Estimated by a model fitted to DFT

At the ML-estimated r²SCAN+rVV10 level, Cmc21 BaMgF4(010) on P-4m2 InGaP2(001) [zincblende (100)] shows an interfacial work of separation of 0.42 J m-2.
At the ML-estimated r²SCAN+rVV10 level, Cmce Ba2PdF6(100) on F-43m CdS(100) shows an interfacial work of separation of 0.7 J m-2.
At the ML-estimated r²SCAN+rVV10 level, Mg(10-11) with a Ni5Ge3(110) overlayer shows an interfacial work of separation of 2.39 J m-2.
According to ML-estimated r²SCAN+rVV10, AgGaS2(110) with a MnPd(110) overlayer (remark: this method failed a lab check: work of separation) has an interfacial work of separation of 1.5 J m-2.
According to ML-estimated r²SCAN+rVV10, MgCN2(01-12) with a ZrNi3(10-10) overlayer (remark: this method failed a lab check: work of separation) has an interfacial work of separation of 1.16 J m-2.
According to ML-estimated r²SCAN+rVV10, Pm-3m ScAl3(100) on P63/mmc Cr2AlC(0001) has an interfacial work of separation of 4.41 J m-2.
At the ML-estimated r²SCAN+rVV10 level, Cu(111) on Ta-ended TaB2(0001) (aluminium diboride structure) (remark: this method has passed no lab check, and failed one on pairs that react) shows an interfacial work of separation of 4.39 J m-2.
At the ML-estimated r²SCAN+rVV10 level, AlGaAs2(100) [zincblende (110)] with an ilmenite-type CaSnO3(10-14) overlayer shows an interfacial work of separation of 1.82 J m-2.